Surrogate-model predictions

trigonal IrGe4 (0001)/hexagonal MgB2 (10-10); surrogate r²SCAN+rVV10; ideal work of separation: 2.68 J m⁻²
hexagonal BaAg5 (10-10)/cubic Nb3Sn (110); surrogate r²SCAN+rVV10; ideal work of separation: 2.95 J m⁻²
fcc Ag (110)/hexagonal AuSn (0001); surrogate r²SCAN+rVV10; ideal work of separation: 2.16 J m⁻²
orthorhombic NiSi (011)/rock-salt KF (100); surrogate r²SCAN+rVV10 (remark: this method failed a lab check: work of separation); ideal work of separation: 0.59 J m⁻²
Pm-3m LuMg(110) on I4/mmm NbPd3(101); surrogate r²SCAN+rVV10; ideal work of separation: 3.63 J m⁻²
L10 MnPt (101)/orthorhombic YSi (010); surrogate r²SCAN+rVV10; ideal work of separation: 2.43 J m⁻²
Fe (110)/TiO2 (001) (brookite structure); surrogate r²SCAN+rVV10 (remark: this method failed a lab check: a work of adhesion's change between two substrates); ideal work of separation: 2.01 J m⁻²
hexagonal MnTe (0001)/antifluorite Be2C (111); surrogate r²SCAN+rVV10; ideal work of separation: 0.37 J m⁻²
In (101)/Mg-terminated KMgF3 (001) (cubic perovskite structure); surrogate r²SCAN+rVV10 (remark: this method failed a lab check: a work of adhesion's change between two substrates); ideal work of separation: 0.31 J m⁻²
Pt (111)/NiSi (011) (MnP structure); surrogate r²SCAN+rVV10 (remark: this method has passed no lab check, and failed one on pairs that react); ideal work of separation: 4.05 J m⁻²
orthorhombic NiSi (111)/cubic VN (100); surrogate r²SCAN+rVV10; ideal work of separation: 2.19 J m⁻²
NaTl-type LiGa (111)/rhombohedral PtTe (0001); surrogate r²SCAN+rVV10; ideal work of separation: 0.83 J m⁻²
I4/mmm MoSi2(001) on F-43m ZnS(100); surrogate r²SCAN+rVV10 (remark: this method failed a lab check: work of separation); ideal work of separation: 1.04 J m⁻²
Pm-3m ScRh3(111) on P-3m1 CaMg2Sb2(0001); surrogate r²SCAN+rVV10 (remark: this method failed a lab check: work of separation); ideal work of separation: 1.88 J m⁻²
I4/mmm In(001) on Pnma TiSi(001); surrogate r²SCAN+rVV10; ideal work of separation: 1.71 J m⁻²
Fm-3m Al(111) on Cmc21 Si2N2O(100); surrogate r²SCAN+rVV10 (remark: this method failed a lab check: work of separation); ideal work of separation: 2.57 J m⁻²